Estimated by a model fitted to DFT

Task: estimate the ML-HSE06 result for the Be_i-Na_i complex in wurtzite GaN (P63mc).
Answer: binding energy for E_F pinned at the conduction band's bottom -0.13 eV

Task: estimate the estimated HSE06 result for a nearest-neighbor pair of Ti in place of one In atom and Mg at a Ga site in InGaZnO4 (P2/m) (an ordered alloy).
Answer: binding energy at E_F = mid-gap 0.41 eV

Q: What does ML-predicted HSE06 give for a vacancy left by a missing Si atom in the first coordination shell of Cu at an interstitial site in Si-I?
A: The binding energy for v_Si(-2) + Cu_i(+1) → v_Si–Cu_i(-1) is 2.03 eV.

Task: estimate the estimated HSE06 result for Mn on Hf's site next to interstitial O in baddeleyite-type HfO2.
Answer: binding energy (positive if they attract) (Mn_Hf(+1) + O_i(+2) → Mn_Hf–O_i(+3)) -0.11 eV

Task: estimate the ML-predicted HSE06 result for the P_O substitutional defect and an extra Li atom between lattice sites side by side in alpha-quartz SiO2 (P3221).
Answer: binding energy (positive if they attract) (between neutral defects) 4.84 eV

Q: What does ML-predicted HSE06 give for the O-on-F substitution with one Si atom in place of a host Ca atom as its nearest neighbour in CaF2 (Fm-3m)?
A: The pair binding energy at total charge +3 is 0.05 eV.

Task: estimate the ML-predicted HSE06 result for Be on the Ti site paired with an In atom occupying a Ti site in anatase TiO2.
Answer: energy gain upon Be_Ti(0) + In_Ti(0) → Be_Ti–In_Ti(0) 0.85 eV

Task: estimate the ML-HSE06 result for Fe on Zn's site next to a vacancy of Zn in wurtzite ZnO.
Answer: equilibrium binding energy at the valence band's top 0.32 eV

Q: What does estimated HSE06 give for a complex of substitutional C on the Si site and one Na atom in place of a host Si atom at nearest-neighbour separation in beta-Si3N4?
A: The binding energy (positive if they attract) (C_Si(-2) + Na_Si(-3) → C_Si–Na_Si(-5)) is -1.04 eV.

Task: estimate the ML-predicted HSE06 result for Ca replacing a Mo atom next to a H interstitial in bulk 2H-MoS2.
Answer: complex binding energy for total charge -1 1.4 eV

Q: What does ML-predicted HSE06 give for Ca on the Ge sublattice and an extra Fe atom between lattice sites on neighbouring sites in rutile GeO2 (P42/mnm)?
A: The stabilization energy of the pair in Ca_Ge(-2) + Fe_i(+2) → Ca_Ge–Fe_i(0) is 2.3 eV.

Q: What does surrogate HSE06 give for one Ga atom in place of a host Zr atom and Mo substituting for Zr on neighbouring sites in monoclinic ZrO2?
A: The binding energy in the neutral charge state is 2.87 eV.

Task: estimate the ML-predicted HSE06 result for S on As's site next to interstitial F in In0.5Ga0.5As, with In and Ga in alternate (001) planes (the real alloy is mostly random).
Answer: neutral complex dissociation energy 1.08 eV

Q: What does ML-HSE06 give for Be occupying one B site directly beside substitutional Zn on the B site in cubic BAs?
A: The binding energy of the neutral pair is 0.74 eV.

Q: What does estimated hybrid DFT (HSE06) give for P on In's site next to interstitial vanadium (V, which isn't a vacancy) in zinc-blende InP (F-43m)?
A: The binding energy E_b ((P(In)–vanadium(i))^0 from P(In)^0 + vanadium(i)^0, positive if bound) is 1.54 eV.

Q: What does estimated HSE06 give for Be at a site normally held by Al and substitutional Sn on the Al site on neighbouring sites in α-Al2O3 (R-3c)?
A: The binding energy for Be_Al(-1) + Sn_Al(-1) → Be_Al–Sn_Al(-2) is -0.11 eV.